two-layer GaGeS3 by ML-r2SCAN+rVV10 (remark: this method failed a lab check) => ideal work of separation 0.254 J/m^2